## Li4Ag2Sn3Po6SeO2(001) slab [P-1]
ML-r2SCAN+rVV10 results
ionisation energy: 4.93 eV

## O8H5N5 [P-1]
ML-r2SCAN+rVV10 results
predicted E_gap: 2.51 eV

## NiAlS2 [I212121]
ML-rev-vdW-DF2 results
formation energy: -0.76 eV per atom

## NiHf3S6 [P21/m], point defect H(i)
ML-DFT-HSE06 results
remark: further charges may be stable
trap level Et − Ev (0/+1): 0.96 eV

## Fm-3m TiN(100) grown on R-3m Ba3As2O8(0001)
ML-r2SCAN+rVV10 results
remark: this method failed a lab check
interface separation energy: 0.43 J m⁻²

## Cr3PdN(111) slab [Pm-3m]
ML-DFT-r2SCAN results
work function Φ: 4.80 eV

## Hf8C4N3 [C2/m], neutral N vacancy, N-rich
ML-DFT-r2SCAN results
formation energy E_f: 3.64 eV

## Sc6Se7Ir16 [Fm-3m], Ir diffusing interstitially, path: the easiest
ML-r2SCAN on a learned potential's paths results
migration energy: 1.59 eV